Machine-learning estimates, not calculations

F migration by the vacancy mechanism in ZnS (F-43m) (zinc-blende, on S's site, paired with a vacancy of S, charge -1) was studied in ML-predicted r2SCAN, where its diffusion barrier equals 2.62 eV.
The Re_Si–V_Si complex with charge +2 in silicon was studied in ML-estimated r2SCAN, where its energy barrier for diffusion (excluding formation) equals 1.94 eV.
The As_O-Na_i pair in bixbyite In2O3 was studied in ML-predicted HSE06, where its binding energy of the neutral pair equals 1.24 eV.
Sb on the Pt site paired with a Pt vacancy in fcc Pt was studied in surrogate r2SCAN, where its kinetic barrier to long-range diffusion equals 1.31 eV.
Within ML-predicted HSE06, a complex of aluminum on the silicon site and interstitial oxygen in α-quartz SiO2 (remark: shallow levels aren't counted) is found to have a thermodynamic 0/-1 level above the valence band of 2.78 eV.
Within ML-HSE06, an extra, interstitial Y atom beside Cl substituting for O in cubic Y2O3 (remark: shallow levels aren't counted) is found to have a +3/+2 transition level relative to the CBM (downward) of 1.63 eV.
In on Al's site next to interstitial H in wurtzite AlN (P63mc) was studied in ML-predicted HSE06 (remark: shallow levels aren't counted), where its position of the +1/-1 level above the VBM equals 3.22 eV.
Within ML-estimated HSE06, Sb(i) in the +1 charge state in Ge (Fd-3m) (diamond-cubic) is found to have a long-range migration barrier of 0.98 eV.
Within ML-HSE06, the 1NN complex of the B-on-C substitution with interstitial N in diamond is found to have a Fermi-level-dependent binding energy at mid-gap of 0.69 eV.
Within ML-HSE06, a complex of a single Y atom replacing Sn and S substituting for O at nearest-neighbour separation in litharge-type SnO is found to have a binding energy (positive if they attract) (Fermi level at the valence band's top) of -0.05 eV.
Substitutional Al on the Ge site immediately neighbouring Ti substituting for Ge in quartz-type GeO2 was studied in ML-estimated HSE06, where its equilibrium binding energy at the host's own trapped hole's level equals 0.13 eV.
The Ag_C-Sc_Si pair in 4H-SiC (P63mc) was studied in ML-estimated HSE06, where its neutral binding energy equals 1.91 eV.
As substituting O and migrating via a O vacancy with charge +1 in Al2O3 (corundum) was studied in ML-HSE06, where its activation energy for migration equals 2.93 eV.
A Cd_Hf substitution paired with substitutional Y on the Hf sublattice in monoclinic HfO2 was studied in surrogate HSE06 (remark: shallow levels aren't counted), where its transition level above valence band (0/-1) equals 0.8 eV.
Within surrogate HSE06, In on Si's site next to Pd on Si's site in zinc-blende SiGe (an ordered alloy) is found to have a binding energy (positive if they attract) (In_Si(-1) + Pd_Si(-1) → In_Si–Pd_Si(-2)) of -0.18 eV.
Within surrogate HSE06, As_O with a neighbouring V_O in charge state +1 in monoclinic ZrO2 is found to have a migration enthalpy of 2.63 eV.
Within ML-predicted r2SCAN, Ru migration by the interstitial mechanism in ZnO (P63mc) (wurtzite, charge +4) is found to have a rate-limiting migration barrier of 1.54 eV.
A complex of calcium in place of one tungsten atom and antimony replacing a tungsten atom in 2H-WS2 (P63/mmc) was studied in ML-estimated HSE06, where its binding energy with pair and constituents neutral equals 0.57 eV.
One F atom in place of a host O atom and La at a site normally held by Zn on neighbouring sites in InGaZnO4 (P2/m) (an ordered alloy) was studied in surrogate HSE06, where its binding energy of the +2 complex equals -0.19 eV.
Within estimated HSE06, substitutional silicon on the gallium sublattice next to a missing nitrogen atom in wurtzite GaN (remark: shallow levels aren't counted) is found to have a transition level for +4/+2 relative to the VBM of 0.1 eV.
A nearest-neighbor pair of a P atom occupying a N site and an As_Si substitution in orthorhombic Si2N2O was studied in ML-estimated HSE06 (remark: shallow levels aren't counted), where its CBM-referenced depth of ε(-1/-3) equals 0.35 eV.
N on Te's site next to a vacancy of Cd in zinc-blende CdTe (F-43m) was studied in ML-estimated HSE06, where its complex binding energy with E_F at the valence band's top equals 0.09 eV.
As at an In site paired with an extra, interstitial Mn atom in zinc-blende InP was studied in ML-estimated HSE06 (remark: shallow levels aren't counted), where its +2/+1 thermodynamic level (from VBM) equals 0.38 eV.
The Ca_Sn-F_O pair in rutile SnO2 was studied in estimated HSE06, where its binding energy, neutral complex from neutral partners equals 3.2 eV.